Neural-network predictions:

With ML-HSE06 + SOC, we obtain for ZnTe/Al0.4375Ga0.5625As0.5Sb0.5 on InAs(001) (remark: this method failed a lab check) a ΔE_c (second layer relative to the first layer) of -0.60 eV.
With ML-HSE06 + SOC, we obtain for Zn₀.₇₅Mg₀.₂₅S₀.₃₁₂₅Te₀.₆₈₇₅/Ge₀.₁₈₇₅Si₀.₈₁₂₅ on a (110) Ge substrate (remark: this method failed a lab check) a ΔE_c (second layer relative to the first layer) of -0.50 eV.
Calculations on GaSb/Cd₀.₄₃₇₅Zn₀.₅₆₂₅Se on a (001) InP substrate with ML-HSE06 + SOC (remark: this method failed a lab check) yield a ΔE_c (second layer relative to the first layer) of -0.60 eV.
Calculations on AlP₀.₂₅As₀.₇₅/Ge on a (001) Ge substrate with ML-HSE06 + SOC (remark: this method failed a lab check) yield a ΔE_c (second layer relative to the first layer) of 0.16 eV.
Calculations on Si0.78125Ge0.21875/Si0.875Ge0.125 on Ge(001) with ML-HSE06 + SOC (remark: this method failed a lab check) yield a ΔE_c (second layer relative to the first layer) of -0.07 eV.
With ML-HSE06 + SOC, we obtain for Ga₀.₆₈₇₅In₀.₃₁₂₅As/Al₀.₂₅Ga₀.₇₅As₀.₂₅Sb₀.₇₅ on a (001) GaAs substrate (remark: this method failed a lab check) a ΔE_c (second layer relative to the first layer) of 0.53 eV.
With ML-HSE06 + SOC, we obtain for In₀.₁₈₇₅Al₀.₈₁₂₅As₀.₆₈₇₅P₀.₃₁₂₅/In₀.₃₇₅Al₀.₆₂₅As₀.₄₃₇₅P₀.₅₆₂₅ on a (001) GaAs₀.₅₆₂₅P₀.₄₃₇₅ substrate (remark: this method failed a lab check) a ΔE_c (second layer relative to the first layer) of 0.03 eV.
Calculations on InAs/Ga₀.₆₈₇₅In₀.₃₁₂₅Sb on a (110) In₀.₈₇₅Ga₀.₁₂₅As substrate with ML-HSE06 + SOC (remark: this method failed a lab check) yield a ΔE_c (second layer relative to the first layer) of 0.84 eV.